Surrogate-model predictions

| Crystal | Symmetry | Case | Theory | Result |
|---|---|---|---|---|
| cubic aluminum arsenide | - | pair made of Sn substituting for Al and H in an interstitial position | ML-hybrid DFT (HSE06) | Eb for (Sn_Al-H_i)^{••} from Sn_Al^{•} + H_i^{•} (positive means attraction) -0.38 eV |
| tungstenite (tungsten disulfide) | P6_3/mmc | pair made of Br substituting for S and Na substituting for W | ML-estimated hybrid DFT (HSE06) | Eb for Fermi energy at mid-gap (positive means attraction) 1.59 eV |